Output of a DFT surrogate for materials that may not exist (not first-principles results).

With ML-DFT (r2SCAN), we obtain for BaCuO2 (barium copper oxide) [Cmmm] (absolute temperature 300 K) an isotopically pure lattice thermal conductivity of 5.9 W/(m K).